{"formula": "silicon yttrium aluminum oxynitride glass (Si0.43Y0.36Al0.21O1.025N0.46)", "xc": "ML-HSE06", "remark": "a learned potential made the glass", "estimated bandgap with tail states [eV]": 4.38}
{"formula": "amorphous Sb81Ta19 oxynitride with 38% N", "xc": "ML-r2SCAN", "remark": "a learned potential made the glass", "estimated bandgap with tail states [eV]": 2.01}
{"formula": "As0.53Se0.37Te0.1 glass", "xc": "ML-r2SCAN+D3", "remark": "a learned potential made the glass", "estimated bandgap without tail states [eV]": 1.44}
{"formula": "amorphous Si47Y48Ti5 oxynitride with 32% N", "xc": "ML-r2SCAN", "remark": "a learned potential made the glass", "estimated bandgap with tail states [eV]": 2.74}
{"formula": "Sr0.69Si0.23La0.08Ox glass", "xc": "ML-r2SCAN", "remark": "a learned potential made the glass", "estimated bandgap with tail states [eV]": 3.54}
{"formula": "Se0.73Ge0.11Ga0.08Te0.08 glass", "xc": "ML-HSE06", "remark": "a learned potential made the glass", "estimated bandgap without tail states [eV]": 1.93}
{"formula": "Ga0.72Sr0.28Ox glass", "xc": "ML-HSE06", "remark": "a learned potential made the glass", "estimated bandgap with tail states [eV]": 4.27}
{"formula": "amorphous Si52Ta30Al18 oxide", "xc": "ML-HSE06", "remark": "a learned potential made the glass", "estimated bandgap with tail states [eV]": 4.95}